{"compound": "Pnma BaI2(100) on P3121 GaPO4(0001)", "method": "ML-r2SCAN+rVV10 with HSE06 band edges", "valence offset (film less substrate) [eV]": 2.60}
{"compound": "Ba4(O2)F6 (100) surface", "space_group": "No. 12", "method": "ML-r2SCAN+rVV10", "ionization potential [eV]": 4.74}
{"compound": "InSbS4 (111) surface", "space_group": "No. 10", "system": "from the bulk band edges", "method": "ML-r2SCAN+rVV10", "ionization potential [eV]": 6.31}
{"compound": "Mg7Cu2Ni2", "space_group": "P63/m", "method": "ML-r2SCAN", "bulk modulus [GPa]": 66}
{"compound": "c-BN(110)/CuS2 interface", "method": "ML-r2SCAN with HSE06 band edges", "remark": "this method failed a lab check", "electron barrier [eV]": 3.11}
{"compound": "zinc metagermanate", "space_group": "No. 161", "system": "hydrogen interstitial defect (H_i)", "method": "ML-HSE06", "remark": "further charges may be stable", "transition level above valence band (+1/0) [eV]": 3.67}
{"compound": "C3H10ClNO3", "space_group": "No. 19", "system": "hydrogen diffusing interstitially, ion charge: 2, path: the easiest", "method": "ML-HSE06 on a learned potential's paths", "migration barrier [eV]": 0.28}
{"compound": "ZrTi2Cu", "space_group": "No. 63", "method": "ML-r2SCAN", "plasma frequency [eV]": 2.54}
{"compound": "Fd-3m C(111) on I-42d CuInS2(101)", "method": "ML-r2SCAN+rVV10 with HSE06 band edges", "valence offset (film less substrate) [eV]": -0.89}
{"compound": "Sc2Mg2O (311) surface", "space_group": "No. 227", "method": "ML-r2SCAN+rVV10", "work function [eV]": 3.34}
{"compound": "hexagonal Li3As(0001) on cubic GaAs(111)B", "method": "ML-r2SCAN+rVV10", "remark": "this method failed a lab check", "work of separation [J/m²]": 1.23}
{"compound": "Bi3InSe6", "space_group": "No. 160", "method": "ML-r2SCAN+rVV10", "mean electron effective mass [electron masses]": 0.218}
{"compound": "BaZr7Fe8F54", "space_group": "No. 2", "method": "ML-r2SCAN+U", "remark": "without LO-TO splitting", "highest zone-center phonon frequency [cm⁻¹]": 683}
{"compound": "amorphous Si46Al28Sr26 oxynitride with 20% N", "method": "ML-r2SCAN", "remark": "a learned potential made the glass", "formation energy [eV/atom]": -2.71}
{"compound": "Ge22Si4Te74 glass (at.%)", "method": "ML-HSE06", "remark": "a learned potential made the glass", "predicted gap without tail states [eV]": 1.28}
{"compound": "KLiSn2Se3", "space_group": "No. 186", "method": "ML-r2SCANh", "static dielectric constant": 24.5}
{"compound": "Lu6SO12", "space_group": "R-3", "method": "ML-r2SCAN", "electronic permittivity by r2SCAN": 3.97}
{"compound": "AlSb(110)/VB2 interface", "method": "ML-r2SCAN with HSE06 band edges", "remark": "this method failed a lab check", "electron barrier [eV]": 0.80}
{"compound": "CsLa2CdAu5Se6", "space_group": "No. 31", "method": "ML-r2SCAN+rVV10", "hole mass [m_e]": 1.16}
{"compound": "diamond(110)/ScPd interface", "method": "ML-r2SCAN with HSE06 band edges", "remark": "this method failed a lab check", "electron barrier [eV]": 4.36}
{"compound": "PbGeTeO6", "space_group": "No. 163", "method": "ML-r2SCAN", "mean lattice thermal conductivity with one isotope of each element at 300 K by the Boltzmann equation in r2SCAN [W/(m K)]": 5.3}
{"compound": "barium yttrium niobate", "space_group": "No. 87", "method": "ML-HSE06", "predicted band gap [eV]": 4.58}
{"compound": "MgGa2Se2", "space_group": "No. 139", "method": "ML-r2SCAN", "shear modulus [GPa]": 20.0}
{"compound": "KCo2Se3", "space_group": "No. 11", "method": "ML-r2SCANh", "remark": "without LO-TO splitting", "highest zone-center phonon frequency [cm⁻¹]": 290}
{"compound": "ordered Y2Te2.25Se0.75 (110) surface", "space_group": "No. 2", "system": "from the bulk band edges", "method": "ML-HSE06", "ionization potential [eV]": 5.47}
{"compound": "PaVO5", "space_group": "No. 15", "method": "ML-r2SCAN", "static dielectric constant": 14.5}
{"compound": "BaFe3SnP11Pd5", "space_group": "No. 123", "method": "ML-r2SCAN", "predicted band gap [eV]": 0.00}
{"compound": "a-SiO2/a-HfO2 interface with Ti–Mg oxide interlayer (cation ratio 75:25)", "method": "ML-r2SCAN", "remark": "a learned potential made the glass; this method failed a lab check; the HfO2 is largely crystalline", "threshold shift [V]": -0.132}
{"compound": "SiGe (84.375% Ge)/SiGe (25% Ge) heterostructure on Si(001)", "method": "ML-HSE06 + spin-orbit coupling", "remark": "this method failed a lab check", "hole barrier from the first layer into the second [eV]": 0.62}
{"compound": "(Ta2O5)0.29(SiO2)0.551(Y2O3)0.159 glass", "method": "an ML model of a learned potential", "density [g/cm³]": 5.05}
{"compound": "Mg4P6N12Te", "space_group": "No. 217", "system": "at T = 300 K", "method": "ML-r2SCAN", "isotopically pure lattice thermal conductivity [W/(m K)]": 25.6}
{"compound": "monolayer SnS2 on CoSi2(111)", "method": "ML-r2SCAN+rVV10 with HSE06 band edges", "remark": "this method failed a lab check", "electron barrier [eV]": 0.15}